Surrogate-model predictions

Q: What does ML-estimated HSE06 give for a Co_{i}-Ni_{C} pair in zincblende SiC (remark: shallow levels aren't counted)?
A: The (2+/+) CTL above the VBM is 0.51 eV.

Task: estimate the ML-estimated HSE06 result for C on Si's site next to Sn on Si's site in beta-Si3N4 [P63/m].
Answer: E_bind ((C_{Si}-Sn_{Si})²⁻ from C_{Si}²⁻ + Sn_{Si}⁰, isolated defects minus complex) 1.06 eV

Task: estimate the ML-HSE06 result for a W_{In}-Re_{In} pair in zincblende InP [F-43m].
Answer: E_bind (Fermi energy at the conduction band edge, isolated defects minus complex) 0.38 eV

Q: What does ML-predicted HSE06 give for a Si_{Al}-As_{N} pair in wurtzite AlN?
A: The E_bind ((As_{N}-Si_{Al})⁻ from As_{N}⁰ + Si_{Al}⁻, isolated defects minus complex) is 1.28 eV.

Task: estimate the ML-predicted HSE06 result for a Mn_{i}-Be_{Mo} pair in 2H-MoS2 [P63/mmc].
Answer: E_bind ((Be_{Mo}-Mn_{i})⁻ from Be_{Mo}²⁻ + Mn_{i}⁺, isolated defects minus complex) 2.92 eV

Task: estimate the estimated HSE06 result for a Co_{i}-Sn_{Zr} pair in baddeleyite (ZrO2).
Answer: E_bind (neutral defects, isolated defects minus complex) 0.35 eV

Task: estimate the ML-predicted HSE06 result for a P_{W}-F_{Se} pair in 2H-WSe2 [P63/mmc].
Answer: E_bind ((F_{Se}-P_{W})⁰ from F_{Se}⁺ + P_{W}⁻, isolated defects minus complex) 1.04 eV

Task: estimate the ML-estimated HSE06 result for a Mn_{i}-V_{Si} pair in diamond cubic Si [Fd-3m] (remark: shallow levels aren't counted).
Answer: (+/0) CTL above the VBM 0.36 eV

Q: What does surrogate HSE06 give for P on Sn's site next to Te on O's site in rutile SnO2 [P42/mnm]?
A: The E_bind ((P_{Sn}-Te_{O})⁷⁺ from P_{Sn}⁺ + Te_{O}⁶⁺, isolated defects minus complex) is -0.16 eV.

Task: estimate the ML-estimated HSE06 result for a H_{i}-Y_{Ga} pair in wurtzite GaN.
Answer: E_bind (neutral defects, isolated defects minus complex) 0.54 eV

Task: estimate the ML-HSE06 result for La on Hf's site next to Zn on Si's site in HfSiO4 [I41/amd].
Answer: E_bind ((La_{Hf}-Zn_{Si})⁺ from La_{Hf}⁰ + Zn_{Si}⁺, isolated defects minus complex) 0.53 eV

Q: What does estimated HSE06 give for the vanadium interstitial paired with Mg substituting for Ga in cubic GaP?
A: The E_bind ((Mg_{Ga}-vanadium_{i})⁰ from Mg_{Ga}⁻ + vanadium_{i}⁺, isolated defects minus complex) is 0.67 eV.

Task: estimate the surrogate HSE06 result for a F_{i}-Sb_{C} pair in diamond (C).
Answer: E_bind (neutral defects, isolated defects minus complex) 6.43 eV

Task: estimate the ML-r2SCAN result for migration of the P_{O}–V_{O} pair in rhombohedral Al2O3 [R-3c] (corundum, -1 charge state).
Answer: migration barrier 4.81 eV

Task: estimate the estimated r2SCAN result for As migration by the interstitial mechanism in InGaZnO4 [P2/m] (ordered crystalline, charge +1).
Answer: migration barrier 0.95 eV

Task: estimate the surrogate HSE06 result for a V_{Sc}-Sn_{Sc} pair in cubic Sc2O3.
Answer: E_bind (neutral defects, isolated defects minus complex) 3.4 eV